All results below come from a machine-learned surrogate that estimates what the named method would give; none is a calculation or measurement. Some random noise has been added.

If surrogate HSE06 is used for one boron atom in place of a host Mo atom adjacent to silicon at a site normally held by Se in single-layer MoSe2, the resulting binding energy (energy released when two neutral defects form a neutral pair) is 1.96 eV.
Going by surrogate HSE06, the pair binding energy (neutral pair from neutral constituents, positive = bound) for a pair made of Be at the In position and Si at the Ga position (Be<sub>In</sub>–Si<sub>Ga</sub>) in CuAu-I ordered InGaAs<sub>2</sub> (an ordered alloy) should be about 0.54 eV.
Our surrogate HSE06 estimate of the pairing energy for neutral defects (positive = bound) for a pair made of F substituting for N and the B self-interstitial in BN (No. 216) is 0.89 eV.
With exchange and correlation described by surrogate HSE06, the binding energy (positive if they attract) (between neutral defects) for As on S's site next to Ta on W's site in 2H-WS2 (P63/mmc) is about 0.4 eV.
This section concerns a pair made of substitutional arsenic on the scandium site and substitutional molybdenum on the scandium site in cubic Sc₂O₃ (Ia-3, #206), whose pairing energy for neutral defects (energy released on pairing) in surrogate HSE06 is 0.97 eV.
This section concerns the vacancy–arsenic complex (V_Sc–As_O) in cubic Sc2O3, whose E_b (neutral pair from neutral constituents, isolated defects minus complex) in surrogate HSE06 is 4.8 eV.
The table lists the surrogate HSE06 binding energy (positive if they attract) (between neutral defects) for a W–Ti defect pair (W_{Zn}–Ti_{i}) in cubic ZnS as 2.7 eV.
Entry for B on Ga's site next to interstitial H in β-Ga2O3 (C2/m): surrogate HSE06 pair binding energy (neutral pair from neutral constituents, > 0 is attractive) = 1.9 eV.
Question: For Cl at the S position complexed with Te at the S position in zincblende ZnS, what is the binding energy (positive if they attract) (between neutral defects) in surrogate HSE06? Answer: 0.03 eV.
Our surrogate HSE06 estimate of the E_bind (neutral defects, positive = bound) for Bi substituting for Al paired with Ge substituting for Al in B3 AlAs is about 0.24 eV.
At the surrogate HSE06 level, the binding energy (neutral pair from neutral constituents, energy released on pairing) for a Co_Ca-W_Ca pair in cubic calcium difluoride is 0.9 eV.
According to surrogate HSE06, the pairing energy (positive = bound) for neutral defects for the C–Bi complex (Cᵢ–Bi_O) in rutile (titanium dioxide) equals -0.03 eV.
The surrogate HSE06 value of the binding energy of the complex (positive = bound) for neutral pair from neutral constituents for a hafnium–palladium defect pair (Hf_{Si}–Pd_{i}) in zircon-type ZrSiO4 is about 1.03 eV.
The surrogate HSE06 number for the association energy for neutral defects (positive = bound) of a substitutional Sn impurity at the Si site complexed with a missing C atom in 3C-SiC is 2.3 eV.
